Approximate values: calculated results with some random noise added.

We consider migration of the Mg interstitial in HfSiO4 (#141, zircon-type, doubly positive), for which the approximate HSE06 hybrid DFT energy barrier for migration along [0 0 1] is 0.7 eV.
[approximate r2SCAN with hybrid band edges] The electron barrier from the semiconductor into the insulator for a-HfO2 in contact with single-layer MoSe2 (remark: a learned potential made the glass; this method failed its lab check) is about 1.7 eV.
Approximate r2SCAN (Ansatz, on a learned potential's structure, coarse mesh) segregation energy normalized by the number of defects for a Σ9(114) grain boundary in W with O in hole 1: about -2.81 eV.
With approximate HSE06 hybrid DFT, the association energy (> 0 is attractive) for Zn_Si[-] + Ni_i[0] ⇌ (Zn_Si-Ni_i)[-] for the Zn-Ni pair (Zn_Si–Ni_i) in diamond cubic Si is 0.60 eV.
The approximate HSE06 hybrid DFT value of the peak energy of the highest guest-atom jump for N migration by the vacancy mechanism in Ge (Fd-3m, diamond-cubic, on Ge's site, paired with a vacancy of Ge, charge -2, unpaired electrons: 1) (remark: The search reached its limit of time before it had tried every likely hop, so a lower path is likelier than usual; r2SCAN's barrier changed by +0.30 eV from the smaller supercell to the larger, so it may not be converged in the cell's size; At the lowest form or the saddle a carrier is only weakly bound, and spreads over much of the supercell) is about 2.29 eV.
For a system consisting of the Si-W pair (SiHf–WHf) in monoclinic HfO2 (remark: some electrons of Si_Hf–W_Hf(-3) may be the host's own), the approximate HSE06 hybrid DFT (2-/3-) charge transition level above the VBM is 4.95 eV.
Approximate PBE0 predicts the (5+/2+) charge transition level above the VBM for the C-Ti pair (CO–TiIn) in bixbyite In2O3 (remark: the host may rearrange around C_O–Ti_In(+5); C_O–Ti_In(+5) may not be converged) to be about 2.0 eV.
Note that the approximate HSE06 hybrid DFT association energy (> 0 is attractive) for Fermi energy at the conduction band edge for the Al-Si pair (AlLa–SiLa) in hexagonal La2O3 (#164) is -0.09 eV.
The approximate HSE06 hybrid DFT functional places the association energy (> 0 is attractive) for neutral defects for the Sn-vacancy pair (SnSi–VSi) in low quartz (SiO2) (remark: Sn_Si–v_Si(0) may not be converged; Sn_Si–v_Si can rearrange into a lower defect) at about 1.38 eV.
Checked the approximate r2SCAN+rVV10 work per unit area to separate the interface into two free surfaces for the Ta2Ni(101) [I4/mcm]/BN(110) [F-43m] interface (remark: this method failed a lab check: work of separation) and got 2.77 J/m².
Question: For In in Au at 550 K, what is the free energy of solute segregation to grain boundaries in approximate r2SCAN meta-GGA? Answer: -0.35 eV.
Entry for Al substituting for Si in atomic plane 2 of the interface between amorphous Ti0.50(Si,Ge)0.50 and Si0.5Ge0.5 (site 2, coordinated by 2 Ge and 2 Si, sample 3): approximate r2SCAN (VASP, unrelaxed, k points: 4) segregation energy ΔE_seg vs. bulk = about -0.3 eV.
For PdSe2 on MoSe2, the electron barrier from the bottom layer into the top layer at the approximate r2SCAN+rVV10 with HSE06 band edges level of theory is 0.08 eV.
Estimated site energy when replacing a host atom in the second germanium atomic layer, with the main interface site taken as zero for Ga in place of Ge or Si at the interface of Si0.5Ge0.5 on Ge(001) (1.55×10¹⁴ per cm²) (remark: the alloy is an ordered stand-in) (approximate HSE06 hybrid DFT): about -0.04 eV.
For a film of BaO(100) [Fm-3m] on SiO2(001) [P4_12_12], we find the approximate r2SCAN+rVV10 with HSE06 band edges hole barrier from the film into the substrate to be about 3.25 eV.
The value we adopt for the approximate r2SCAN (Ansatz, relaxing) segregation energy normalized by the number of defects of a (10-13) grain boundary in Ru, second form, with its roomy atom taken out and its tight atom taken out, in a 2-fold cell is about -0.73 eV.
Approximate HSE06 hybrid DFT | migration of the Sn interstitial in ZrO2 (#14, monoclinic, net charge 0) | energy barrier for migration along [1 0 1] | about 1.62 eV
